Properties predicted by machine learning (not simulated directly).

Calculations on Zr2Ge2Te2S3O3 in Amm2 with ML-r2SCAN+rVV10 yield an estimated smallest direct gap including spin–orbit coupling (SOC) of 0.76 eV.
Calculations on PtPbO2 in Imma with ML-HSE yield an estimated smallest direct gap including spin–orbit coupling (SOC) of 0.79 eV.
With ML-HSE, we obtain for Zr11ScLiO23 in P1 an estimated smallest direct gap including spin–orbit coupling (SOC) of 1.76 eV.
With ML-r2SCAN+rVV10, we obtain for YXeF7 in P21/c an estimated smallest direct gap including spin–orbit coupling (SOC) of 3.44 eV.